crystal	theory	remark	result
SiGe (Ge fraction 0.1875)/SiGe (Ge fraction 0.40625) on Si0.25Ge0.75(001)	ML-HSE06 + SOC	this method failed a lab check	conduction-band edge of Si0.59375Ge0.40625 above that of Si0.8125Ge0.1875 0.2 eV
Hg0.375Mg0.625Te/Hg0.6875Zn0.3125Se0.0625Te0.9375 on CdTe(001)	ML-HSE06 + SOC	this method failed a lab check	conduction-band edge of Hg0.6875Zn0.3125Se0.0625Te0.9375 above that of Hg0.375Mg0.625Te -0.8 eV
InGaAs (In fraction 0.5)/InAlAs (In fraction 0.875) on InP(001)	ML-HSE06 + SOC	this method failed a lab check	conduction-band edge of In0.875Al0.125As above that of In0.5Ga0.5As 0.0 eV
ZnCdSe (Zn fraction 0.3125)/Al0.75Ga0.25As0.375Sb0.625 on InP(001)	ML-HSE06 + SOC	this method failed a lab check	conduction-band edge of Al0.75Ga0.25As0.375Sb0.625 above that of Zn0.3125Cd0.6875Se 1.0 eV
Al0.4375Ga0.5625As/GaAs on InP(001)	ML-HSE06 + SOC	this method failed a lab check	conduction-band edge of GaAs above that of Al0.4375Ga0.5625As -0.4 eV
SiGe (Ge fraction 0.90625)/InGaAs (In fraction 0.0625) on Si0.5Ge0.5(001)	ML-HSE06 + SOC	this method failed a lab check	conduction-band edge of In0.0625Ga0.9375As above that of Si0.09375Ge0.90625 -0.1 eV
InGaSb (In fraction 0.25)/InAlP (In fraction 0.875) on In0.75Al0.25As(001)	ML-HSE06 + SOC	this method failed a lab check	conduction-band edge of In0.875Al0.125P above that of In0.25Ga0.75Sb -0.3 eV
In0.3125Ga0.6875As0.25Sb0.75/InAlAs (In fraction 0.9375) on In0.25Ga0.75As(001)	ML-HSE06 + SOC	this method failed a lab check	conduction-band edge of In0.9375Al0.0625As above that of In0.3125Ga0.6875As0.25Sb0.75 -0.6 eV
AlP/In0.0625Al0.0625Ga0.875P on Ge(110)	ML-HSE06 + SOC	this method failed a lab check	conduction-band edge of In0.0625Al0.0625Ga0.875P above that of AlP 0.3 eV
SiSn (Sn fraction 0.03125)/HgMgS (Hg fraction 0.5) on Ge(110)	ML-HSE06 + SOC	this method failed a lab check	conduction-band edge of Hg0.5Mg0.5S above that of Si0.96875Sn0.03125 -0.3 eV
In0.25Ga0.75As/MgSe0.9375Te0.0625 on In0.5Ga0.5As(001)	ML-HSE06 + SOC	this method failed a lab check	conduction-band edge of MgSe0.9375Te0.0625 above that of In0.25Ga0.75As 0.9 eV
AlAs0.75P0.125Sb0.125/In0.875Ga0.125As0.1875P0.8125 on In0.9375Al0.0625As(110)	ML-HSE06 + SOC	this method failed a lab check	conduction-band edge of In0.875Ga0.125As0.1875P0.8125 above that of AlAs0.75P0.125Sb0.125 -0.6 eV